Predictions of a model fitted to DFT for materials that may not exist.

We ran ML-r2SCAN on tetragonal Ga4Ni4In3 (P4_12_12, #92) and found that its R(450 nm) is 55 %.